Machine-learning estimates, not calculations

{"formula": "rhombohedral AlLaO3", "sg": "No. 167", "case": "interstitial chromium (Cr_i) diffusion, rhombohedral, +3 charge state", "xc": "ML-r²SCAN", "migration barrier [eV]": 2.1}
{"formula": "hexagonal BeO", "sg": "No. 186", "case": "interstitial iron (Fe_i) diffusion, wurtzite, +2 charge state", "xc": "ML-estimated r²SCAN", "migration barrier [eV]": 1.8}
{"formula": "orthorhombic Si2N2O", "sg": "No. 36", "case": "interstitial phosphorus (P_i) diffusion, orthorhombic, +3 charge state", "xc": "ML-predicted r²SCAN", "migration barrier [eV]": 1.37}
{"formula": "hexagonal WSe2", "sg": "No. 194", "case": "interstitial copper (Cu_i) diffusion, bulk 2H, +1 charge state", "xc": "ML-estimated r²SCAN", "migration barrier [eV]": 0.61}
{"formula": "cubic In2O3", "sg": "No. 206", "case": "interstitial tungsten (W_i) diffusion, bixbyite, +2 charge state", "xc": "ML-r²SCAN", "migration barrier [eV]": 1.76}
{"formula": "cubic Ge", "sg": "No. 227", "case": "diffusion of germanium-site barium via germanium vacancies, diamond-cubic, +2 charge state", "xc": "ML-predicted r²SCAN", "migration barrier [eV]": 1.98}
{"formula": "cubic SiC", "sg": "No. 216", "case": "interstitial cobalt (Co_i) diffusion, 3C, +3 charge state", "xc": "ML-predicted r²SCAN", "migration barrier [eV]": 3.46}
{"formula": "trigonal SiO2", "sg": "No. 154", "case": "interstitial rhenium (Re_i) diffusion, α-quartz, +1 charge state", "xc": "estimated HSE06", "migration barrier [eV]": 1.44}
{"formula": "tetragonal GaInAs2", "sg": "No. 115", "case": "interstitial cobalt (Co_i) diffusion, ordered zinc-blende, neutral", "xc": "surrogate r²SCAN", "migration barrier [eV]": 0.18}
{"formula": "orthorhombic HfO2", "sg": "No. 29", "case": "interstitial tungsten (W_i) diffusion, polar orthorhombic, +4 charge state", "xc": "ML-predicted r²SCAN", "migration barrier [eV]": 2.84}
{"formula": "hexagonal WS2", "sg": "No. 194", "case": "interstitial cadmium (Cd_i) diffusion, bulk 2H, +2 charge state", "xc": "ML-HSE06", "migration barrier [eV]": 0.71}
{"formula": "cubic GaP", "sg": "No. 216", "case": "diffusion of gallium-site sodium via gallium vacancies, zinc-blende, -5 charge state", "xc": "ML-estimated HSE06", "migration barrier [eV]": 2.17}
{"formula": "cubic C", "sg": "No. 227", "case": "diffusion of carbon-site zirconium via carbon vacancies, diamond-cubic, +1 charge state", "xc": "ML-HSE06", "migration barrier [eV]": 7.91}
{"formula": "Al2O3", "sg": "R-3c", "case": "Br migration by the vacancy mechanism, corundum, on O's site, paired with a vacancy of O, charge +1", "xc": "ML-predicted r²SCAN", "migration barrier [eV]": 4.65}
{"formula": "GeO2", "sg": "P3121", "case": "Pd migration by the interstitial mechanism, α-quartz, charge +1", "xc": "ML-estimated r²SCAN", "migration barrier [eV]": 0.49}
{"formula": "Y2O3", "sg": "Ia-3", "case": "P migration by the interstitial mechanism, bixbyite, charge +1", "xc": "surrogate HSE06", "migration barrier [eV]": 1.59}